{"formula": "monoclinic SrZnNiO3", "sg": "No. 11", "xc": "ML-r2SCAN+U and HSE06", "ν of the strongest IR band [cm⁻¹]": 340}